ML-r2SCAN gives La7Ce7Ni3Rh3 (P63mc) a formation energy of -0.3 eV per atom.
ML-r2SCAN predicts that V at infinite dilution in fcc germanium has a heat of solution from its element of 0.6 eV.
ML-HSE06 predicts that the (11-1) silver metaborate surface (C2/c) (from the bulk band edges) has an ionization energy of 6.3 eV.
an ML model of a dielectric-dependent hybrid + spin-orbit coupling gives the PbSnO3/NaSbO3 interface grown on SrGeO3(001) (remark: this method failed a lab check) an electron barrier from the first layer into the second of -0.9 eV.
ML-r2SCAN predicts that Pd3Sn on top of CdS(0001) has an interface energy of 0.8 J/m².
ML-r2SCAN predicts that a pair of Sr_Ge and Ge_Sr antisite defects in ordered Sr2Si0.5Ge0.5Pd3 (R-3m) (charge: 0) has an energy to exchange two nearby atoms of 2.2 eV.
ML-r2SCAN+rVV10 with HSE06 band edges gives the ZrN(100)/antimonene monolayer contact (remark: this method failed a lab check) an electron barrier of 0.5 eV.
ML-r2SCAN predicts that FrK(BF4)2 (R-3m) has a formation energy of -3.3 eV per atom.
ML-r2SCAN predicts that amorphous Zr56Nb32Ta6Ni6 (remark: a learned potential made the glass) has a formation energy of 0.1 eV/atom.
ML-r2SCAN+rVV10 with HSE06 band edges predicts that P63/mmc WS2(0001) on I-42d MgGeAs2(100), fit 3 has a valence offset (film less substrate) of -0.4 eV.
ML-r2SCAN+rVV10 gives hexagonal MoSe2(0001) with a cubic MgS(100) overlayer (remark: this method failed a lab check) a work of separation of 0.3 J/m².
ML-RPBE gives the (10-13) surface plane of vanadium gallium carbide V3GaC2 (P6_3/mmc) an adsorption energy of N by RPBE of -1.1 eV.
ML-r2SCAN gives the lithium magnesium niobium nitride Li3MgNb2N5 (F-43m) a bulk modulus of 132 GPa.
ML-r2SCAN and r2SCAN+rVV10 gives Be3As2S (P-62m) a static dielectric constant of 11.
ML-r2SCAN predicts that GaFeRuZn intermetallic (F-43m) has a plasma frequency of 3.8 eV.
ML-r2SCAN predicts that amorphous Al–Si–B–Mg–O (14 at.% Al, 10.9 at.% Si, 8.2 at.% B, 5.8 at.% Mg and 61 at.% O) (remark: a learned potential made the glass) has a static dielectric constant of 6.0.